Estimated by a model fitted to DFT

1. wurtzite GaN, F-on-N substitution next to an extra N atom between lattice sites: surrogate HSE06 (remark: shallow levels aren't counted) ε(+1/-1) referenced to the valence band edge 3.08 eV
2. β-Si3N4, first-neighbour pair formed by the P_N substitutional defect and Si occupying one N site: ML-predicted HSE06 (remark: shallow levels aren't counted) E(-1/-3) − E_VBM 5.41 eV
3. zinc-blende InP (space group F-43m), extra, interstitial lithium atom beside oxygen on the phosphorus site: surrogate HSE06 (remark: shallow levels aren't counted) transition level for +2/+1 relative to the VBM 0.79 eV
4. low quartz (SiO2), Fe on Si's site next to a vacancy of Si: ML-estimated HSE06 (remark: shallow levels aren't counted) transition level above valence band (-3/-4) 6.18 eV
5. zinc-blende GaAs, Mg_Ga substitution paired with Mg substituting for Ga: ML-predicted HSE06 (remark: shallow levels aren't counted) -1/-2 ionization level above the VBM 0.27 eV
6. 4H-SiC (space group P63mc), Mg on Si's site next to Ni on C's site: ML-HSE06 (remark: shallow levels aren't counted) ε(-1/-2) − E_V 2.57 eV
7. cubic CeO2, Cr interstitial next to interstitial Li: estimated HSE06 (remark: shallow levels aren't counted) thermodynamic charge transition level (+4/+3) from the valence band 1.87 eV
8. monoclinic ZrO2, Hf on Zr's site next to interstitial Be: ML-predicted HSE06 (remark: shallow levels aren't counted) (0/-2) level measured from the valence band maximum 5.09 eV